Estimated by a model fitted to DFT

formula	method	ideal work of separation [J/m²]
Pm-3m LuMg(110) on P63/mmc Ti3SiC2(10-12)	surrogate r2SCAN+rVV10	3.06